Crystal & Theory & Remark & Result \\
\hline
amorphous La0.66Al0.21Si0.13Ox & ML-HSE06 & a learned potential made the glass & predicted band gap including tail states 5.18 eV \\
amorphous Si0.55Mg0.31Sc0.09Ti0.05Ox & ML-HSE06 & a learned potential made the glass & predicted band gap including tail states 4.83 eV \\
amorphous As–Sb–Te (20 at.% As, 26 at.% Sb and 54 at.% Te) & ML-HSE06 & a learned potential made the glass & predicted Eg excluding tail states 1.23 eV \\
amorphous tellurium-sulfur (50 at.% Te and 50 at.% S) & ML-HSE06 & a learned potential made the glass & predicted Eg excluding tail states 1.61 eV \\
amorphous Si–Sb–Se–S (21 at.% Si, 12 at.% Sb, 42 at.% Se and 25 at.% S) & ML-r²SCAN+D3 & a learned potential made the glass & predicted Eg excluding tail states 2.16 eV \\
amorphous Si–Sb–Te–Se (35 at.% Si, 14 at.% Sb, 22 at.% Te and 29 at.% Se) & ML-r²SCAN+D3 & a learned potential made the glass & predicted Eg excluding tail states 1.51 eV \\
amorphous Ge–As–Se (43 at.% Ge, 14 at.% As and 43 at.% Se) & ML-r²SCAN+D3 & a learned potential made the glass & predicted Eg excluding tail states 1.38 eV \\
amorphous Si57Al41Sr2 oxide & ML-HSE06 & a learned potential made the glass & predicted band gap including tail states 5.75 eV \\